rhombohedral La2N (10-17) (R-3m) was studied in ML-r2SCAN, where its E_surf equals 0.68 J m-2. monoclinic Sr3ZnNi2 (001) (P21) was studied in ML-r²SCAN+rVV10, where its E_surf equals 0.47 J m-2. triclinic Mn4Sb2S7 (001) (P-1) was studied in ML-r²SCAN+rVV10, where its E_surf equals 0.40 J m-2. Within ML-r2SCAN, orthorhombic Pt2AgSi (010) (Immm) is found to have an E_surf of 1.25 J m-2. orthorhombic BaMnS3 (010) (P212121) was studied in ML-r2SCAN, where its E_surf equals 0.41 J m-2. triclinic Li12PbW5O24 (100) (P1) was studied in ML-r2SCAN, where its E_surf equals 0.47 J m-2. Within ML-r2SCAN, orthorhombic BaMgH4 (110) (Pnma) is found to have an E_surf of 0.42 J m-2. Within ML-r2SCAN, rhombohedral Mo4In (10-17) (R-3m) is found to have an E_surf of 2.25 J m-2.